Approximate values from a learned model for real and hypothetical materials (not first-principles results):

With ML-HSE06 hybrid DFT, we obtain for NbBi3O8 [Pc] an estimated band gap of 2.34 eV.
With ML-RPBE, we obtain for a (101)-oriented PdRu surface [P4/mmm] an adsorption energy of H by RPBE of -0.39 eV.
With ML-r2SCAN+rVV10, we obtain for the Co (0001)/TiSi (110) interface (remark: this method failed a lab check) a work of separation of 3.54 J/m².
Calculations on amorphous Si73La24Al3 oxide with ML-r2SCAN meta-GGA (remark: a learned potential made the glass) yield a static dielectric constant of 8.1.
With ML-r2SCAN+rVV10, we obtain for LaScO3 (001) [Pnma] on a PtSe2 (0001) [P-3m1] substrate (remark: this method failed a lab check) a work of separation of 0.46 J/m².
Calculations on Mg2Ga6GeTe4S9 [P-1] (at 300 K) with ML-r2SCAN+rVV10 yield an isotopically pure lattice thermal conductivity of 3.5 W/(m K).
With ML-r2SCAN meta-GGA, we obtain for LaYCuSn2 [I-4m2] an energy of formation of -0.68 eV/atom.
Calculations on a (010)-oriented ordered In0.25Ga0.75P surface [Cm] (from the bulk band edges) with ML-HSE06 hybrid DFT yield an ionization energy of 5.54 eV.
With ML-r2SCAN+rVV10 with HSE06 band edges, we obtain for the Zr3GeO8 (001) [I-42m]/AlP (100) [F-43m] interface, fit 2 a valence offset (film less substrate) of -3.26 eV.
With ML-r2SCAN meta-GGA, we obtain for a neutral tungsten-site vacancy (V_{W}) in Ag2W2O7 [P-1] (W-rich) a defect formation energy of 11.89 eV.
With ML-r2SCAN with HSE06 band edges, we obtain for a carbon substitutional on phosphorus (C_{P}) in RhSbP [P21/c] (remark: further charges may be stable) a transition level above valence band (+1/0) of 0.08 eV.
Calculations on YSn3 on AlSb(001) with ML-r2SCAN meta-GGA yield an interface energy of 0.05 J/m².